These calculated values have been blurred a little, so none is exact

| Formula | Symmetry | Case | Method | Remark | Result |
|---|---|---|---|---|---|
| ordered zinc-blende Si0.5Ge0.5 | - | Na diffusing interstitially, charge state +1 | approximate r²SCAN | - | migration barrier for 3D percolation 1.06 eV |
| rutile germania | - | diffusion of the Sc_Ge-V_Ge complex, charge state -5 | approximate HSE06 | The guest and the vacancy have formal charges of one sign, so they may repel, and be kept together only by the definition | migration barrier E_m in the [0 0 1] direction 2.6 eV |
| monoclinic zirconium dioxide | - | Mn diffusing interstitially, charge state +2, unpaired electrons: 3 | approximate HSE06 | If the spin changes on the way, to 5 unpaired electrons, the barrier in r2SCAN could be as low as 2.84 eV; If the spin changes on the way, to 5 unpaired electrons, the barrier in HSE06 could be as low as 2.46 eV | migration barrier E_m in the [1 0 1] direction 3.12 eV |
| zinc-blende boron arsenide | - | Br diffusing interstitially, charge state +1 | approximate r²SCAN | - | migration barrier for 3D percolation 1.42 eV |
| tetragonal tin monoxide | - | S diffusing interstitially, charge state 0 | approximate HSE06 | - | E_mig within the (0 0 1) plane 1.39 eV |
| θ-aluminum oxide | - | Au diffusing interstitially, charge state +1 | approximate r²SCAN | - | migration barrier E_m in the [0 1 0] direction 0.04 eV |
| YF3 | Pnma | Cr migration by the interstitial mechanism, orthorhombic, charge 0, unpaired electrons: 4 | approximate r²SCAN | - | migration barrier E_m in the [0 1 0] direction 0.27 eV |
| Au (gold) | - | diffusion of the In_Au-V_Au complex | approximate r²SCAN | - | migration barrier for 3D percolation 0.34 eV |
| Sc2O3 | Ia-3 | Pt migration by the interstitial mechanism, bixbyite, charge 0 | approximate HSE06 | - | migration barrier for 3D percolation 1.38 eV |
| rhombohedral yttrium oxyfluoride | - | diffusion of the Sn_Y-V_Y complex, charge state -2 | approximate r²SCAN | - | E_mig within the (0 0 1) plane 3.63 eV |
| GaSb (gallium antimonide) | - | N diffusing interstitially, charge state 0, unpaired electrons: 1 | approximate r²SCAN | The search reached its limit of time before it had tried every likely hop, so a lower path is likelier than usual; The final single points moved r2SCAN's barrier by +0.23 eV, so it depends on the k-points, or on which electronic state a run finds | migration barrier for 3D percolation 0.47 eV |
| bixbyite indium(III) oxide | - | Ge diffusing interstitially, charge state +2 | approximate r²SCAN | - | migration barrier for 3D percolation 0.68 eV |
| fluorite-type calcium fluoride | - | Sn diffusing interstitially, charge state +2 | approximate r²SCAN | r2SCAN's barrier changed by -0.37 eV from the smaller supercell to the larger, so it may not be converged in the cell's size | migration barrier for 3D percolation 2.5 eV |
| anatase titanium dioxide | - | Li diffusing interstitially, charge state +1 | approximate HSE06 | - | migration barrier for 3D percolation 0.29 eV |
| garnet YAG | - | Ni diffusing interstitially, charge state 0 | approximate r²SCAN | - | migration barrier for 3D percolation 0.42 eV |
| α-quartz silica | - | Ga diffusing interstitially, charge state +3 | approximate r²SCAN | - | migration barrier E_m in the [0 0 1] direction 0.02 eV |